Surrogate-model predictions

Within surrogate r2SCAN+rVV10, Ce(001) on top of HfO₂(111) (baddeleyite structure) (remark: this method failed a lab check: a work of adhesion's change between two substrates) is found to have a work of separation of 1.82 J/m².
Within surrogate r2SCAN+rVV10, Ti(0001) [P6₃/mmc]/MoP(10-11) [P-6m2] is found to have a work of separation of 4.85 J/m².
TiIr₃(110) [Pm-3m]/LaTaO₄(001) [P2₁/c] was studied in surrogate r2SCAN+rVV10 (remark: this method failed a lab check: work of separation), where its work of separation equals 1.96 J/m².
Within surrogate r2SCAN+rVV10, F-43m TiPtSn(110) on I41/amd HfSiO4(100) is found to have a work of separation of 1.52 J/m².
Within surrogate r2SCAN+rVV10, Ru(10-11) [P6₃/mmc]/Be(0001) [P6₃/mmc] is found to have a work of separation of 4.73 J/m².
Within surrogate r2SCAN+rVV10, ScNi₂(110) [Fd-3m]/SrZrO₃(100) [Pm-3m] (remark: this method failed a lab check: work of separation) is found to have a work of separation of 2.55 J/m².
Within surrogate r2SCAN+rVV10, MgSb₂O₆(100) [P4₂/mnm]/SnTe(110) [Fm-3m] is found to have a work of separation of 0.99 J/m².
Within surrogate r2SCAN+rVV10, Sb₂Te(0001) [P-3m1]/Mo(100) [Im-3m] is found to have a work of separation of 3.04 J/m².
Within surrogate r2SCAN+rVV10, Pm-3m CoAl(110) on I4/mmm Pr2O2Te(101) (remark: this method failed a lab check: work of separation) is found to have a work of separation of 0.95 J/m².
Sb(0001) on top of Ti-terminated Ti₂AlN(0001) (211 MAX type) was studied in surrogate r2SCAN+rVV10 (remark: this method has passed no lab check, and failed one on pairs that react), where its work of separation equals 2.84 J/m².
Ag₂F(01-11) [P-3m1]/LiPb(10-11) [R-3m] was studied in surrogate r2SCAN+rVV10, where its work of separation equals 2.27 J/m².
Within surrogate r2SCAN+rVV10, NiGe(001) [Pnma]/TaAs(001) [I4₁md] is found to have a work of separation of 3.71 J/m².
Fm-3m LaMg3(100) on Pm-3m ThRh3(110) was studied in surrogate r2SCAN+rVV10, where its work of separation equals 3.77 J/m².
NbFeSb(110) [F-43m]/ZnSnAs₂(110) [I-42d] was studied in surrogate r2SCAN+rVV10, where its work of separation equals 2.41 J/m².
Ir₂P(111) [Fm-3m]/Ta₃N₅(001) [Cmcm] was studied in surrogate r2SCAN+rVV10 (remark: this method failed a lab check: work of separation), where its work of separation equals 2.18 J/m².
LiBr(110) [Fm-3m]/V₂MoO₈(010) [Cmm2] was studied in surrogate r2SCAN+rVV10, where its work of separation equals 0.55 J/m².